Estimated by a model fitted to DFT

surrogate r2SCAN run on TaC, C-site Mg with an adjacent C vacancy, rock-salt finished: rate-limiting migration barrier = 4.31 eV
ML-estimated HSE06 run on 4H-SiC, Cu(i)^-1 finished: migration barrier = 1.54 eV
ML-predicted r2SCAN run on ZnTe (space group F-43m), diffusing Mo interstitials [+2], zinc-blende finished: hopping barrier for long-range diffusion = 1.03 eV
ML-estimated r2SCAN run on wurtzite ZnO, diffusing Ni interstitials in the 0 charge state finished: migration barrier = 0.75 eV